Estimated by a model fitted to DFT

When Cmcm TaB(001) on P63/mmc Dy(10-10) is calculated with ML-r2SCAN+rVV10, the work of separation is 3.3 J/m².